Surrogate-model predictions

monoclinic HfO$_{2}$ (P2$_{1}$/c, no. 14), nearest-neighbor C$_\text{O}$–Re$_\text{Hf}$ pair by estimated HSE06 hybrid DFT => binding energy (energy released on pairing) for Fermi level at the host's own trapped hole's level -4.19 eV